{"compound": "V3Sn on β-Ga2O3(001)", "method": "ML-r2SCAN meta-GGA", "interface energy per unit area [J m-2]": 0.22}